# Predictions of a model fitted to DFT for real and hypothetical materials (not calculations)

[ML-r2SCAN+rVV10] BiNpS4 (C2/m): predicted E_g^dir = 0.9 eV